Output of a DFT surrogate (not simulated directly):

- Ti3Pt on amorphous HfO2: ML-r2SCAN (remark: a learned potential made the glass) unrelaxed work of separation 3.73 J/m^2
- ReZr on amorphous ZrO2: ML-r2SCAN (remark: a learned potential made the glass) unrelaxed work of separation 3.93 J/m^2
- largely disordered AlMn/amorphous Al2O3, with 2 O/nm² at the interface: ML-r2SCAN (remark: a learned potential made the glass) unrelaxed work of separation 2.23 J/m^2
- WPt/amorphous ZrO2: ML-r2SCAN (remark: a learned potential made the glass) unrelaxed work of separation 2.50 J/m^2
- Rh3W/amorphous ZrO2: ML-r2SCAN (remark: a learned potential made the glass) unrelaxed work of separation 1.89 J/m^2
- IrTl/amorphous ZrO2: ML-r2SCAN (remark: a learned potential made the glass) unrelaxed work of separation 0.32 J/m^2
- Re3Mo/amorphous ZrO2: ML-r2SCAN (remark: a learned potential made the glass) unrelaxed work of separation 2.98 J/m^2
- largely disordered In3Ni/amorphous HfSiO4: ML-r2SCAN (remark: a learned potential made the glass) unrelaxed work of separation 0.30 J/m^2
- crystalline ScZrN2 on amorphous Al2O3: ML-r2SCAN (remark: a learned potential made the glass) unrelaxed work of separation 1.65 J/m^2
- SrV on amorphous Al2O3: ML-r2SCAN (remark: a learned potential made the glass) unrelaxed work of separation 2.45 J/m^2
- LaTi/amorphous HfO2: ML-r2SCAN (remark: a learned potential made the glass) unrelaxed work of separation 3.21 J/m^2
- Ru3Tl/amorphous Al2O3, with 2 O/nm² at the interface: ML-r2SCAN (remark: a learned potential made the glass) unrelaxed work of separation 1.25 J/m^2
- IrSb/amorphous SiO2: ML-r2SCAN (remark: a learned potential made the glass) unrelaxed work of separation 0.04 J/m^2
- crystalline NiRh/amorphous ZrO2: ML-r2SCAN (remark: a learned potential made the glass) unrelaxed work of separation 1.50 J/m^2
- Ti3Ba on amorphous ZrO2: ML-r2SCAN (remark: a learned potential made the glass) unrelaxed work of separation 2.91 J/m^2
- Y3Ag/amorphous HfSiO4: ML-r2SCAN (remark: a learned potential made the glass) unrelaxed work of separation 3.11 J/m^2
- Y3Lu/amorphous ZrO2: ML-r2SCAN (remark: a learned potential made the glass) unrelaxed work of separation 4.92 J/m^2
- CuSi/amorphous HfO2, with 2 O/nm² at the interface: ML-r2SCAN (remark: a learned potential made the glass) unrelaxed work of separation 2.49 J/m^2
- SnV on amorphous SiO2: ML-r2SCAN (remark: a learned potential made the glass) unrelaxed work of separation 0.06 J/m^2
- Sc3Ag on amorphous HfO2: ML-r2SCAN (remark: a learned potential made the glass) unrelaxed work of separation 3.96 J/m^2
- crystalline HfYN2/amorphous Al2O3: ML-r2SCAN (remark: a learned potential made the glass) unrelaxed work of separation 1.72 J/m^2
- largely disordered PtZr on amorphous Al2O3 with 7 O/nm² between them: ML-r2SCAN (remark: a learned potential made the glass) unrelaxed work of separation 3.28 J/m^2
- largely disordered Sr3Ir/amorphous Al2O3: ML-r2SCAN (remark: a learned potential made the glass) unrelaxed work of separation 2.75 J/m^2
- Zr3Al/amorphous HfO2: ML-r2SCAN (remark: a learned potential made the glass) unrelaxed work of separation 3.33 J/m^2